Machine-learning estimates, not calculations

Fm-3m TaC(100) on P42/nmc ZrO2(001) | ML-estimated r2SCAN+rVV10 (remark: this method failed a lab check: work of separation) | W_sep 1.91 J/m^2
hexagonal InGaO3(10-12)/chalcopyrite MgGeAs2(110) | ML-estimated r2SCAN+rVV10 | W_sep 1.37 J/m^2
cubic CsBr(110)/rhombohedral AlF3(10-14) | ML-estimated r2SCAN+rVV10 | W_sep 0.49 J/m^2
bcc Cr(100)/hexagonal VP(10-10) | ML-estimated r2SCAN+rVV10 | W_sep 3.51 J/m^2
Ti(0001)/HfN(110) | ML-estimated r2SCAN+rVV10 (remark: this method has passed no lab check, and failed one on pairs that react) | W_sep 4.56 J/m^2
Fe(110)/C-terminated W2C(110) | ML-estimated r2SCAN+rVV10 (remark: this method has passed no lab check, and failed one on pairs that react) | W_sep 3.73 J/m^2
Pm-3m TiRe(110) on Fd-3m MgCu2(111) | ML-estimated r2SCAN+rVV10 | W_sep 3.86 J/m^2
hexagonal Ru(10-10)/chalcopyrite MgGeP2(001) | ML-estimated r2SCAN+rVV10 (remark: this method failed a lab check: work of separation) | W_sep 3.3 J/m^2
bcc Na(110)/hexagonal PtSb(10-10) | ML-estimated r2SCAN+rVV10 | W_sep 1.37 J/m^2
R-3m Ti5Al2C3(0001) on I4/mcm V5Si3(101) | ML-estimated r2SCAN+rVV10 | W_sep 4.23 J/m^2
Pm-3m CsPbCl3(100) on I4/mmm Sr2TiO4(001) | ML-estimated r2SCAN+rVV10 | W_sep 0.8 J/m^2
cubic GeTe(110)/orthorhombic Sc2S3(001) | ML-estimated r2SCAN+rVV10 | W_sep 0.45 J/m^2
hexagonal AlB2(0001)/AlB2-type YSi2(11-20) | ML-estimated r2SCAN+rVV10 | W_sep 1.76 J/m^2
cubic LaPt2(110)/hexagonal GaN(11-20) | ML-estimated r2SCAN+rVV10 (remark: this method failed a lab check: work of separation) | W_sep 2.1 J/m^2
Fd-3m YPt2(100) on Pm-3m RbGeI3(100) | ML-estimated r2SCAN+rVV10 (remark: this method failed a lab check: work of separation) | W_sep 1.68 J/m^2
tetragonal Cu2ZnGeSe4(001)/stannite Ag2ZnSnS4(001) | ML-estimated r2SCAN+rVV10 | W_sep 1.13 J/m^2
orthorhombic BaPd(010)/cubic Ca3SnO(110) | ML-estimated r2SCAN+rVV10 (remark: this method failed a lab check: work of separation) | W_sep 0.73 J/m^2
AuCu3-type TmIn3(111)/cubic Cs2TeBr6(111) | ML-estimated r2SCAN+rVV10 (remark: this method failed a lab check: work of separation) | W_sep 0.74 J/m^2
tetragonal Ir3Si(110)/α-Pt2Si(101) | ML-estimated r2SCAN+rVV10 | W_sep 3.74 J/m^2
P-3m1 Ti2O(0001) on P63/mmc PtSn(10-11) | ML-estimated r2SCAN+rVV10 | W_sep 4.07 J/m^2
SiO2(101) [I-42d]/hexagonal BaAgSb(0001) | ML-estimated r2SCAN+rVV10 | W_sep 1.71 J/m^2
tetragonal W2B(101)/TaN(11-20) [P-6m2] | ML-estimated r2SCAN+rVV10 | W_sep 4.76 J/m^2
tetragonal Ga2AsP(112) [zincblende (110)]/MoSi2-type OsAl2(101) | ML-estimated r2SCAN+rVV10 | W_sep 1.97 J/m^2
δ-Ni2Si(100)/bcc Mo(100) | ML-estimated r2SCAN+rVV10 | W_sep 5.1 J/m^2